Predictions of a model fitted to DFT for real and hypothetical materials (not calculations):

ML-hybrid DFT (HSE06) gives (NH₄)₂Rb₃Rh₄PaF₂₂ (space group P1, No. 1) an estimated bandgap of 3.35 eV.
ML-r2SCAN+rVV10 gives Mn₂CdMo₄At₂Se₈ (space group P-1, No. 2) (temperature: 300) a directionally averaged lattice thermal conductivity κl at room temperature for a monoisotopic composition (Peierls–Boltzmann equation, r2SCAN) of 1.38 W/m·K.
ML-DFT (r2SCAN) predicts that amorphous lutetium silicon oxide (Lu₀.₆₉Si₀.₃₁O₁.₆₅₅) (remark: a learned potential made the glass) has a total dielectric constant (electronic + ionic) of 11.6.
ML-DFT (r2SCAN) predicts that HfAl₃Co₂Ni₁₂Pt₆ (space group R3, No. 146) has a plasma energy ħω_p of 2.93 eV.
ML-r2SCAN+rVV10 with HSE06 band edges predicts that Au(001) on a Ta₂O₅(110) substrate has a Schottky barrier to the conduction band of 2.53 eV.
ML-r2SCAN with HSE06 band edges gives a Cl-for-O substitution in Ba₂PrSbO₆ (space group Fm-3m, No. 225) (remark: further charges may be stable; 4f levels left out) a (+/0) donor level above the valence band of 4.39 eV.
ML-r2SCAN+rVV10 predicts that amorphous H-C-Si-O (32 at.% C, 14 at.% Si and 14 at.% O, balance H, ρ = 2.290 g/cm³) (remark: a learned potential made the glass) has a formation energy of -0.52 eV/atom.
ML-r2SCAN+rVV10 gives Tl₃Ta₂AsS₁₁ (space group P2₁/c, No. 14) a mh of 2.46 m₀.
ML-DFT (r2SCAN) gives a neutral vacancy on the Ho sublattice in Ho₂Se₃ (space group Ia-3, No. 206) (Ho-rich conditions) an E_form of 8.91 eV.
ML-DFT (r2SCAN) gives a neutral vacancy on the S sublattice in AgSnAsS₄ (space group Imma, No. 74) (S-rich conditions) an E_form of 1.21 eV.
ML-DFT (r2SCAN) predicts that the (210) surface of CoPtBe₂ (space group Fm-3m, No. 225) has a work function Φ of 4.59 eV.
ML-hybrid DFT (HSE06) gives SrZrAl2NiWO10 (space group Pc) a ΔEf of -2.77 eV/atom.
an ML model of a learned potential predicts that amorphous Te-Si-Ge-Se (31 at.% Si, 22 at.% Ge and 10 at.% Se, balance Te) has a specific mass of 4.33 g/cm^3.
ML-r2SCAN+rVV10 gives the fcc Ag(110)/perovskite LaLuO₃(001) interface (remark: this method failed a lab check) an ideal work of separation of 1.09 J m⁻².
ML-DFT (r2SCAN) predicts that the (101) surface of Sc₃IrC₄ (space group C2/m, No. 12) has a work function Φ of 3.46 eV.
ML-r2SCAN+rVV10 predicts that SrCaAg2Br6 (space group R3) has an electron band mass of 0.34 m₀.
ML-DFT (r2SCAN) gives the (110) surface of Cs₇LiPb₈ (space group C2/c, No. 15) a surface energy σ of 0.17 J m⁻².
ML-r2SCAN+rVV10 predicts that CsLiCeCl₆ (space group P-31c, No. 163) has a mh of 14.6 m₀.
ML-DFT (r2SCAN) gives the (01-15) surface of Mg₃Cd₇Hg₄₂SbRh₄ (space group R-3m, No. 166) a surface energy σ of 0.39 J m⁻².
ML-r2SCAN with HSE06 band edges gives the 4H-SiC(0001)/Ti₃SiC₂ interface (remark: this method failed a lab check) a Schottky barrier to the conduction band of 1.16 eV.
ML-DFT (r2SCAN) gives amorphous lanthanum aluminum silicon oxide (La₀.₄₄Al₀.₃₁Si₀.₂₅O₁.₆₂₅) (remark: a learned potential made the glass) an estimated bandgap with tail states of 4.34 eV.
ML-DFT (r2SCAN) predicts that amorphous Zr70Nb30 oxide (remark: a learned potential made the glass) has a total dielectric constant (electronic + ionic) of 24.0.
ML-DFT (r2SCAN) gives the (10-10) surface of LaCuAl (space group P-62m, No. 189) a surface energy σ of 1.15 J m⁻².
ML-DFT (r2SCAN) predicts that MnGeO4 (space group Pmn21) has a mh of 1.98 m₀.
ML-HSE06 with spin–orbit coupling gives In0.0625Ga0.9375As0.8125P0.1875/In0.125Al0.875As0.8125P0.1875 on GaAs(001) (remark: this method failed a lab check) an electron barrier from In₀.₀₆₂₅Ga₀.₉₃₇₅As₀.₈₁₂₅P₀.₁₈₇₅ into In₀.₁₂₅Al₀.₈₇₅As₀.₈₁₂₅P₀.₁₈₇₅ of 0.08 eV.
ML-r2SCAN with HSE06 band edges gives a Pm-for-Ni substitution in Ni₃CdO₄ (space group Cmmm, No. 65) (remark: further charges may be stable; 4f levels left out) a (0/-) acceptor level above the valence band of 2.79 eV.
ML-DFT (r2SCAN) gives Pb₂Ba₄Pt₇Sb₂O₂₄ (space group P-1, No. 2) a ΔEf of -1.47 eV/atom.
ML-r2SCAN+rVV10 predicts that Rb₃SbTe₅AuS (space group P1, No. 1) has an electron band mass of 0.61 m₀.
ML-DFT (r2SCAN) gives HfCoPtZn (space group Fmmm) a plasma energy ħω_p of 3.42 eV.
an ML model of a dielectric-dependent hybrid with spin–orbit coupling predicts that the LaLuO₃/LaGa₀.₅Y₀.₅O₃ heterojunction (substrate: BaZr₀.₅Sn₀.₅O₃(001)) (remark: this method failed a lab check) has a hole barrier from LaLuO₃ into LaGa₀.₅Y₀.₅O₃ of 0.26 eV.
ML-r2SCAN+rVV10 gives C₇H₁₃N₅ (space group P-1, No. 2) (remark: without LO-TO splitting) a highest optical phonon frequency at Γ of 3313 cm⁻¹.
ML-hybrid DFT (HSE06) predicts that Gd2Ru2O7 (space group Fd-3m) has an estimated bandgap of 1.49 eV.